Neural-network predictions for possibly hypothetical materials (not calculations)

Q: What does ML-r²SCAN give for largely disordered HfY on amorphous HfO2 (remark: a learned potential made the glass)?
A: The work of separation with slabs frozen at the interface geometry is 4.27 J/m^2.

Q: What does ML-r²SCAN give for Mn2Ni3BiSb (space group P63/mmc)?
A: The rigidity modulus is 47.3 GPa.

Task: estimate the ML-r²SCAN result for CuZn on Si(001), with segregated As.
Answer: interfacial energy γ 0.96 J/m^2

Task: estimate the ML-r²SCAN result for monoclinic BiC<sub>2</sub>KO<sub>6</sub> (space group C2/c).
Answer: electron effective mass 2.25 m0